Estimates, from a fitted model

Columns: ML-estimated high-frequency dielectric constant; ML-estimated atomic volume Ω [Å³]
La0.8In0.2N: 8.2 17.43
MoYN₃: 7.4 13.83
Fe₆Te₂O₁₅: 5.6 10.70
PdBr₄O₁₂: 4.21 15.13
orthorhombic perovskite GaSmO₃: 4.18 11.32
GaEuBaO₄: 3.87 15.13
Ga₇TlTe₁₁: 9.1 31.5
Li2Ga2Se5Ag2: 5.7 23.0
SnCu₂FeO₄: 5.5 12.65
Ba₀.₉₅Sr₀.₀₅TiO₃: 5.4 12.82
cubic HgS₄As₂ (Fd3̄m, #227): 7.8 23.4
Sr₂Co₀.₀₉Ta₀.₉₁O₄: 3.97 14.57
PdCl₀.₀₈F₁.₉₂: 3.53 13.67
K₀.₀₆Tl₀.₉₄Cl: 4.55 30.5
Al0.6208Zr0.0192In0.13Ga0.23N (P63mc): 4.64 11.37
GdSeClO: 5.2 21.3
Sr₂ZrGe₃O₁₀: 3.13 14.09
CdAg₂TeS₃Ge: 6.8 24.5